Predictions of a model fitted to DFT.

SiGaTe (Pca21), (010) surface | ML-r2SCAN+rVV10 | IP: 4.96 eV